Estimated by a model fitted to DFT

Within ML-estimated HSE06, a nearest-neighbor pair of strontium at a hafnium site and carbon on the zirconium site in Hf0.5Zr0.5O2 in hafnia's polar orthorhombic form, with Hf and Zr in alternate (001) planes is found to have a complex binding energy for total charge -6 of -0.39 eV.
A Ni interstitial beside a Cu interstitial in cubic diamond (C) was studied in ML-estimated HSE06 (remark: shallow levels aren't counted), where its thermodynamic +1/0 level above the valence band equals 2.61 eV.
The P_O-Sr_Hf complex in monoclinic HfO2 in P21/c was studied in surrogate HSE06, where its binding energy (positive if they attract) (P_O(+5) + Sr_Hf(-2) → P_O–Sr_Hf(+3)) equals 3.34 eV.
Within ML-HSE06, the nearest-neighbour pair of the Pt_Si substitutional defect and one Pd atom in place of a host Si atom in silicon (remark: shallow levels aren't counted) is found to have an energy of the -1/-2 transition above the valence band top of 1.05 eV.
The Zr_Al-O_i complex in wurtzite AlN in P63mc was studied in ML-estimated HSE06 (remark: shallow levels aren't counted), where its +1/-1 charge-state transition energy above the VBM equals 2.4 eV.
The C_P–V_P complex in charge state -2 in InP in F-43m (zinc-blende) was studied in ML-HSE06, where its migration enthalpy equals 2.2 eV.
Within estimated r2SCAN, interstitial C atoms in charge state +2 in monoclinic ZrO2 is found to have a migration barrier of 1.23 eV.
A complex of Li at a B site and an extra, interstitial H atom in cubic BN was studied in ML-predicted HSE06, where its reaction energy gain for Li_B(-1) + H_i(+1) → Li_B–H_i(0) equals 2.98 eV.
The Ge_Si-Zn_Si complex in beta-Si3N4 was studied in surrogate HSE06 (remark: shallow levels aren't counted), where its 0/-1 level, VBM-referenced equals 0.71 eV.
The Ca_Ti-Sc_Ti complex in anatase TiO2 was studied in ML-estimated HSE06, where its charge-conserving binding energy for Ca_Ti(-2) + Sc_Ti(-1) → Ca_Ti–Sc_Ti(-3) equals -0.26 eV.
The Li interstitial directly beside an interstitial Cl atom in zinc-blende GaP was studied in ML-predicted HSE06, where its stabilization energy of the pair in Cl_i(-1) + Li_i(+1) → Cl_i–Li_i(0) equals 0.72 eV.
B on Zn's site next to P on O's site in wurtzite ZnO in P63mc was studied in ML-HSE06, where its binding energy of the neutral pair equals 2.51 eV.
A single Y atom replacing La and Mg at a site normally held by La side by side in hexagonal La2O3 was studied in surrogate HSE06, where its pair binding energy (Mg_La(+1) + Y_La(0) → Mg_La–Y_La(+1)) equals 0.31 eV.
Within ML-predicted HSE06, Nb on Al's site next to interstitial O in alpha-Al2O3 is found to have a defect-pair binding energy for Nb_Al(-1) + O_i(-2) → Nb_Al–O_i(-3) of 0.28 eV.
The C_O substitutional defect paired with one Sr atom in place of a host Be atom at nearest-neighbour distance in wurtzite BeO was studied in ML-HSE06, where its binding energy (positive if they attract) (C_O(0) + Sr_Be(0) → C_O–Sr_Be(0)) equals 1.64 eV.
The 1NN complex of the Fe-on-In substitution with substitutional Mo on the In site in bixbyite In2O3 in Ia-3 was studied in ML-estimated HSE06 (remark: shallow levels aren't counted), where its ε(+2/+1) measured down from the conduction band edge equals 0.4 eV.
Within surrogate r2SCAN, Sb_int in charge state +5 in hafnon, HfSiO4 is found to have a kinetic barrier to long-range diffusion of 1.9 eV.
Within ML-predicted HSE06, a complex of Ga on the Mg site and Hf substituting for Mg in MgO in Fm-3m (remark: shallow levels aren't counted) is found to have a ε(+1/0) above the valence band maximum of 5.68 eV.
The Cd interstitial and F on the Te sublattice on neighbouring sites in zinc-blende CdTe in F-43m was studied in ML-predicted HSE06, where its binding energy of the neutral pair equals 1.59 eV.
Within ML-estimated HSE06, the 1NN complex of the Cl-on-S substitution with Re substituting for Zn in zinc-blende ZnS is found to have a Fermi-level-dependent binding energy at the conduction band's bottom of 0.92 eV.
Within estimated HSE06, a nearest-neighbor pair of an extra, interstitial Ge atom and Pd replacing a Ge atom in germanium (remark: shallow levels aren't counted) is found to have a 0/-1 level, VBM-referenced of 0.73 eV.
Within ML-estimated HSE06, the Au_Si-V_Si complex in 4H-SiC is found to have a binding energy (positive if they attract) (Au_Si(-2) + v_Si(-1) → Au_Si–v_Si(-3)) of -0.07 eV.
Interstitial Pd diffusion in Cu2O in Pn-3m (cuprite, charge +3) was studied in estimated HSE06, where its migration barrier equals 0.85 eV.
Within ML-HSE06, La on Sr's site next to interstitial Fe in tetragonal SrTiO3 (remark: shallow levels aren't counted) is found to have a (+4/+3) level measured from the valence band maximum of 1.06 eV.
Within estimated HSE06, bromine replacing a nitrogen atom paired with a chlorine interstitial in wurtzite GaN in P63mc is found to have a complex binding energy for total charge +1 of 1.24 eV.
Ag on the Ge sublattice adjacent to an extra Na atom between lattice sites in zinc-blende SiGe (an ordered alloy) was studied in ML-estimated HSE06, where its binding energy with the Fermi level at the conduction band's bottom equals 0.96 eV.
The 1NN complex of the Hf-on-Ga substitution with a single K atom replacing Ga in β-Ga2O3 in C2/m was studied in estimated HSE06, where its binding energy of the pair in charge state 0 equals 0.61 eV.
Within surrogate HSE06, Ca on Ge's site next to In on Ge's site in rutile GeO2 is found to have a neutral-state association energy of 0.79 eV.
Zr interstitial in the +4 charge state in rhombohedral LaAlO3 was studied in estimated r2SCAN, where its migration barrier equals 3.18 eV.
Within surrogate HSE06, a Ni_i interstitial beside a cobalt atom at an interstitial site in rutile SnO2 (remark: shallow levels aren't counted) is found to have a transition level below conduction band (+5/+4) of 2.8 eV.
The Mo_W substitutional defect in the first coordination shell of Hf on the W sublattice in 2H-WSe2 in P63/mmc was studied in ML-HSE06, where its binding energy evaluated at the conduction band's bottom equals -0.14 eV.
Within ML-HSE06, a complex of a sulfur vacancy and a beryllium interstitial in bulk 2H-MoS2 is found to have a binding energy for v_S(-1) + Be_i(+2) → v_S–Be_i(+1) of 1.98 eV.